Formula; Space group; Case; Functional; Diffusion barrier [eV]
Mg2PtIn8; P4/mmm; Mg migration by the vacancy mechanism, path: the easiest; ML-r2SCAN on a learned potential's paths; 0.93
CaSiP2; Fdd2, #43; silicon diffusion via vacancies, ion charge: 1, path: the easiest; ML-r2SCAN+rVV10 on a learned potential's paths; 0.93
FrP2IO8; C2/m, #12; phosphorus interstitial migration, ion charge: 1, path: the easiest; ML-r2SCAN on a learned potential's paths; 1.42
Bi4Cr7S4; C2/m, #12; sulfur interstitial migration, path: the easiest; ML-r2SCAN on a learned potential's paths; 0.74
RuGaO4; Pnc2, #30; oxygen diffusion via vacancies, ion charge: -2, path: the easiest; ML-HSE06 on a learned potential's paths; 1.01
GaScO3; Pnma, #62; oxygen diffusion via vacancies, ion charge: -2, path: the easiest; ML-HSE06 on a learned potential's paths; 0.61
Tm3Fe4Ge4; Immm; Ge migration by the vacancy mechanism, path: the easiest; ML-r2SCAN on a learned potential's paths; 1.48
GdPdSi; Pmmn; Pd migration by the interstitial mechanism, path: the easiest; ML-r2SCAN on a learned potential's paths; 0.63
Pd5Ir2Sc; I4/mmm, #139; palladium diffusion via vacancies, path: the easiest; ML-r2SCAN on a learned potential's paths; 1.12
C12H18O2S; P-1, #2; hydrogen diffusion via vacancies, ion charge: 2, path: the easiest; ML-r2SCAN on a learned potential's paths; 0.64
Ga3AgAs2Te2; P-4m2, #115; silver diffusion via vacancies, ion charge: 1, path: the easiest; ML-HSE06 on a learned potential's paths; 0.54
Te2Ru2SeS; Pbca; S migration by the vacancy mechanism, charge: -2, path: the easiest; ML-HSE06 on a learned potential's paths; 2.66
Be7MgSe8; F-43m, #216; magnesium interstitial migration, ion charge: 2, path: the easiest; ML-HSE06 on a learned potential's paths; 0.64
KFeO2 (potassium ferrite); P31c, #159; oxygen diffusion via vacancies, ion charge: -2, path: the easiest; ML-HSE06 on a learned potential's paths; 0.75
AgBO2 (silver metaborate); R-3m, #166; silver diffusion via vacancies, ion charge: 1, path: the easiest; ML-HSE06 on a learned potential's paths; 0.31
RhMn5; Amm2, #38; manganese diffusion via vacancies, path: the easiest; ML-r2SCAN on a learned potential's paths; 0.69
GaTe; Pnnm; Te migration by the vacancy mechanism, charge: -2, path: the easiest; ML-HSE06 on a learned potential's paths; 0.88
Sn2Sb4Se9S3; C2/c, #15; tin diffusion via vacancies, ion charge: 2, path: the easiest; ML-r2SCAN on a learned potential's paths; 1.15
ScMg3; Pm-3m, #221; magnesium interstitial migration, path: the easiest; ML-r2SCAN on a learned potential's paths; 0.10
InCa2N; P6_3/mmc, #194; nitrogen interstitial migration, path: the easiest; ML-r2SCAN on a learned potential's paths; 0.86
Y8Ge2BiRh2Au4; P4/mmm; Au migration by the interstitial mechanism, path: the easiest; ML-r2SCAN on a learned potential's paths; 0.53
SnHf15Ge16; Cm, #8; tin diffusion via vacancies, path: the easiest; ML-r2SCAN on a learned potential's paths; 1.42
TiGd3Nd3O11; P4, #75; neodymium diffusion via vacancies, ion charge: 3, path: the easiest; ML-HSE06 on a learned potential's paths; 2.33
TaAg3O4; P-43n, #218; silver diffusion via vacancies, ion charge: 1, path: the easiest; ML-HSE06 on a learned potential's paths; 0.06